Machine-learning estimates, not calculations

{"formula": "P4/mmm NbRu(111)/F4̄3m AlP(111)B", "xc": "ML-r2SCAN+rVV10", "remark": "this method failed a lab check: work of separation", "interfacial work of separation [J/m2]": 3.47}
{"formula": "I4/mcm CoSn₂(110)/Cmcm CaAg(111)", "xc": "ML-r2SCAN+rVV10", "interfacial work of separation [J/m2]": 1.95}
{"formula": "P6̄m2 MoP(101̄0)/P6/mmm HfB₂(112̄0)", "xc": "ML-r2SCAN+rVV10", "interfacial work of separation [J/m2]": 2.99}
{"formula": "Im-3m Fe(100) on Cmc21 BaZnF4(110)", "xc": "ML-r2SCAN+rVV10", "remark": "this method failed a lab check: work of separation", "interfacial work of separation [J/m2]": 1.02}
{"formula": "I4/m Ga₂Te₅(100)/R3̄m RbSmS₂(0001)", "xc": "ML-r2SCAN+rVV10", "interfacial work of separation [J/m2]": 0.31}
{"formula": "Fddd Sc₂S₃(001)/P3̄m1 ZrS₂(0001)", "xc": "ML-r2SCAN+rVV10", "interfacial work of separation [J/m2]": 0.37}
{"formula": "Fd3̄m Ge(100)/I4/mmm K₂HgO₂(001)", "xc": "ML-r2SCAN+rVV10", "interfacial work of separation [J/m2]": 0.71}
{"formula": "P6₃/mmc Ti₂GaN(0001)/Pm3̄m TiIr₃(110)", "xc": "ML-r2SCAN+rVV10", "interfacial work of separation [J/m2]": 6.33}